Surrogate-model predictions

According to ML-estimated r2SCAN+rVV10, cubic ZrC (100)/cubic BP (110) (remark: this method failed a lab check: work of separation) has an interfacial work of separation of 1.63 J m⁻². According to ML-estimated r2SCAN+rVV10, cubic Mo3Ga (111)/trigonal TiS2 (0001) (remark: this method failed a lab check: work of separation) has an interfacial work of separation of 2.58 J m⁻². At the ML-estimated r2SCAN+rVV10 level, I4/mcm Ta2Ni(110) on P63/mmc Ho(10-10) shows an interfacial work of separation of 3.88 J m⁻². At the ML-estimated r2SCAN+rVV10 level, trigonal SiTe2 (0001)/MgCu2-type ScNi2 (100) shows an interfacial work of separation of 2.93 J m⁻². According to ML-estimated r2SCAN+rVV10, Cr (110) bonded to GaN (10−10) (remark: this method failed its lab check) has an interfacial work of separation of 2.98 J m⁻². At the ML-estimated r2SCAN+rVV10 level, tetragonal AgYTe2 (101)/olivine-type BeAl2O4 (100) shows an interfacial work of separation of 1.06 J m⁻². According to ML-estimated r2SCAN+rVV10, t-HfO2 (101)/monoclinic HgCdO2 (100) has an interfacial work of separation of 1.69 J m⁻². At the ML-estimated r2SCAN+rVV10 level, cubic LaNi2 (100)/orthorhombic Nb3B4 (001) shows an interfacial work of separation of 3.54 J m⁻². According to ML-estimated r2SCAN+rVV10, hexagonal Mg (10-11)/cubic Cu3Au (100) has an interfacial work of separation of 2.52 J m⁻². According to ML-estimated r2SCAN+rVV10, cubic LaSe (100)/tetragonal SnO2 (101) (remark: this method failed a lab check: work of separation) has an interfacial work of separation of 3.13 J m⁻². According to ML-estimated r2SCAN+rVV10, P4/mmm MnPd(101) on P-62m TaN(10-10) has an interfacial work of separation of 3.62 J m⁻². At the ML-estimated r2SCAN+rVV10 level, orthorhombic SrCO3 (101)/monoclinic TaON (100) shows an interfacial work of separation of 1.09 J m⁻². According to ML-estimated r2SCAN+rVV10, trigonal Mg3Sb2 (10-11)/rhombohedral RbLuS2 (0001) has an interfacial work of separation of 0.24 J m⁻². At the ML-estimated r2SCAN+rVV10 level, Fddd TiGe2(111) on P63/mmc AlTi4N3(0001) shows an interfacial work of separation of 3.84 J m⁻². According to ML-estimated r2SCAN+rVV10, body-centered cubic Mo (110)/trigonal BaMg2P2 (0001) (remark: this method failed a lab check: work of separation) has an interfacial work of separation of 2.01 J m⁻². At the ML-estimated r2SCAN+rVV10 level, tetragonal Mo2N (001)/cubic LaTe (100) shows an interfacial work of separation of 1.41 J m⁻². At the ML-estimated r2SCAN+rVV10 level, hexagonal Cr2AlC (0001)/orthorhombic Cu2GeTe3 (010) shows an interfacial work of separation of 2.58 J m⁻². According to ML-estimated r2SCAN+rVV10, tetragonal TiAl3 (101)/bct In (110) has an interfacial work of separation of 2.21 J m⁻². At the ML-estimated r2SCAN+rVV10 level, cubic ScAl3 (111)/rhombohedral Bi2Te2S (0001) (remark: this method failed a lab check: work of separation) shows an interfacial work of separation of 0.63 J m⁻². According to ML-estimated r2SCAN+rVV10, I4/mmm SrGa4(103) on Pm-3m RuAl(110) has an interfacial work of separation of 2.76 J m⁻². At the ML-estimated r2SCAN+rVV10 level, P63/mmc Mg(0001) on P6/mmm HfB2(10-11) shows an interfacial work of separation of 2.23 J m⁻². According to ML-estimated r2SCAN+rVV10, Fe(110) on SrO(110) (rock salt structure) (remark: this method failed a lab check: a work of adhesion's change between two substrates) has an interfacial work of separation of 1.51 J m⁻². At the ML-estimated r2SCAN+rVV10 level, MgCu2-type YNi2 (111)/cementite-type Cr3C (010) shows an interfacial work of separation of 4.13 J m⁻². At the ML-estimated r2SCAN+rVV10 level, cubic Cs2TeBr6 (100)/cubic CaO (100) shows an interfacial work of separation of 0.15 J m⁻². According to ML-estimated r2SCAN+rVV10, P63/m Nb3S4(10-10) on Fm-3m LaH2(110) has an interfacial work of separation of 1.56 J m⁻². According to ML-estimated r2SCAN+rVV10, tetragonal TiSb2 (110)/γ-Ni (110) has an interfacial work of separation of 3.06 J m⁻². According to ML-estimated r2SCAN+rVV10, tetragonal Nb5Se4 (110)/hexagonal InGaO3 (10-12) (remark: this method failed a lab check: work of separation) has an interfacial work of separation of 1.52 J m⁻². At the ML-estimated r2SCAN+rVV10 level, Pbcn CaNb2O6(010) on I-42d SiO2(110) shows an interfacial work of separation of 2.03 J m⁻². According to ML-estimated r2SCAN+rVV10, hexagonal NbN (10-10)/tetragonal YB4 (100) has an interfacial work of separation of 2.14 J m⁻². At the ML-estimated r2SCAN+rVV10 level, hexagonal TaS2 (0001)/TiAl3-type NbGa3 (001) shows an interfacial work of separation of 1.45 J m⁻². According to ML-estimated r2SCAN+rVV10, MgCu2-type ZrW2 (100)/cubic CaO (100) (remark: this method failed a lab check: work of separation) has an interfacial work of separation of 1.43 J m⁻². At the ML-estimated r2SCAN+rVV10 level, monoclinic CoGe (110)/hexagonal Ho (10-10) shows an interfacial work of separation of 3.59 J m⁻².